All values below are estimates from a machine-learned model of what the named method would give, not calculations or measurements. Some random noise has been added.

Note on Se on the P sublattice and the La_In substitutional defect on neighbouring sites in InP (F-43m): binding energy (drop in energy from two distant neutral defects to one neutral pair) with ML-HSE06 is about 0.52 eV.
The ML-HSE06 result for the pair dissociation energy (energy needed to split the neutral pair into isolated neutral defects) of Sb occupying one O site directly beside the Ni interstitial in bixbyite Sc2O3 is 3.88 eV.
For the pair binding strength (energy by which the neutral pair lies below its separate neutral constituents) of Bi on the O sublattice and Pt substituting for Si on neighbouring sites in SiO2 (P3221), ML-HSE06 yields 4.1 eV.
For a system consisting of O at an interstitial site in the first coordination shell of Bi occupying one N site in AlN (P63mc), the ML-HSE06 binding energy (cost of moving the two defects far apart, all species neutral) is 1.89 eV.
The ML-HSE06 functional places the pair dissociation energy (energy needed to split the neutral pair into isolated neutral defects) for P occupying one O site in the first coordination shell of the Li interstitial in α-Al2O3 at about 4.2 eV.
With ML-HSE06, the neutral-state binding energy for the centre in Y2O3 (Ia-3) resulting from the capture of interstitial Pt by the V_Y defect is about 8.3 eV.
For reference, the ML-HSE06 binding energy for a pair of adjacent defects in Hf0.5Zr0.5O2 in hafnia's polar orthorhombic form, with Hf and Zr in alternate (001) planes comprising an interstitial Co atom and one Ag atom in place of a host Hf atom (remark: all defects neutral) is 5.95 eV.
Estimated binding energy (drop in energy from two distant neutral defects to one neutral pair) for C on the As sublattice in the first coordination shell of C at a site normally held by B in BAs (F-43m) (ML-HSE06): 1.6 eV.
At the ML-HSE06 level, the neutral binding energy (referenced to the two isolated neutral defects, positive if pairing is favoured) for Li substituting for Te adjacent to substitutional Zr on the Te site in monolayer MoTe2 is 1.0 eV.
For the neutral binding energy (referenced to the two isolated neutral defects, positive if pairing is favoured) of the nearest-neighbour configuration of the Si_Ga substitutional defect and a single Fe interstitial in β-Ga2O3, ML-HSE06 yields -0.2 eV.
Using ML-HSE06, we find that the neutral-state binding energy for one Ti atom in an interstitial position as a nearest neighbour of one W atom in place of a host Al atom in rhombohedral LaAlO3 is about 1.2 eV.
Based on ML-HSE06, the pair stabilization energy (energy saved by combining two neutral defects into a neutral complex) for a single Sr vacancy in the first coordination shell of the Be_Ti substitutional defect in SrTiO3 (I4/mcm) is estimated at -1.0 eV.
ML-HSE06 puts the defect-pair binding energy for an extra Sc atom between lattice sites with a single Cl atom replacing O as its nearest neighbour in litharge-type SnO (remark: all defects neutral) at -0.3 eV.
